Estimates, from a fitted model

Columns: ML-estimated band gap E_g [electron-volts]; ML-estimated bulk modulus K [GPa]; ML-estimated thermal conductivity [W/(cm K)]; ML-estimated highest optical phonon frequency [cm^-1]; ML-estimated Debye characteristic temperature [K]
As₀.₉₂P₀.₀₈, 0.66 37 0.0359 368 250
Rb0.75Ag0.25F, 5.0 33 0.0088 251 220
cubic Al₃.₂Ga₀.₈GeS₄ [Pa3̄], 2.6 49 0.0221 470 360
TiCu3Se2Cl6, 1.5 30 0.0094 351 210
LiO0.94F0.06, 3.5 66 0.0356 823 700
LiNb₀.₄Ta₀.₆O₃, 4.1 130 0.0370 893 500
Ta₃Ca₂KO₁₀, 3.9 100 0.0218 914 410
Ag₂MnSe₂O₆, 3.0 58 0.0094 762 250
Fe₃Rb₁₅I₂O₁₉, 2.1 42 0.0098 613 230
AgHgSbS3, 1.8 30 0.00384 335 150
ZnGeInN₃, 2.1 160 0.174 756 490
Li₂Eu₀.₆Ca₀.₄SnS₄, 2.2 45 0.0129 413 280
AsSBr, 2.4 15 0.0139 372 160
cubic Cs₀.₈Rb₁.₂SnCl₆ [Fm3̄m], 4.5 10 0.0079 320 140
DyRb₃Si₂S₇, 3.4 24 0.0071 602 220
Ti₂Si₀.₁₅AgP₂.₈₅O₁₂, 3.0 110 0.0243 1238 530
Cr₂CuS₃, 1.1 80 0.0168 390 330
Al₄Ti₂CsO₁₂, 3.7 130 0.0361 931 620
CdBaGeSe₄, 2.6 30 0.0080 297 190
NiCa₂AsO₆, 2.7 160 0.0302 753 540
Tl₂CsTeS₆, 2.0 18 0.00492 405 150
Tl2NiSi2Se6, 1.2 27 0.0068 521 160
K9Y13S24, 3.8 47 0.0373 294 310
La₆Ba₂O₁₁, 4.9 100 0.0178 552 340
Mg₃EuAs₃, 1.2 49 0.0324 292 300
Ni₀.₁₅Co₀.₈₅Re₂O₈, 2.7 38 0.0267 1019 270
In32Ir6Se21, 0.9 58 0.0107 218 190
AlKSe₂, 3.5 22 0.0159 406 190
Mg2GeTe4, 0.9 30 0.0125 290 190
Ba₀.₀₁Eu₀.₉₉TiO₃, 1.4 190 0.0428 561 540
Mn₀.₈₉₃₉Cd₀.₀₅₇₁Ag₀.₀₁₄₁S, 2.6 61 0.0280 315 300
InP₀.₈₄Sb₀.₁₆, 1.0 64 0.099 322 270